Formula & Symmetry & Theory & Modulus of rigidity (G) [GPa] \\
\hline
Cs$_2$NpCl$_6$ & Fm$\bar{3}$m, #225 & ML-r2SCAN+rVV10 & 7.6 \\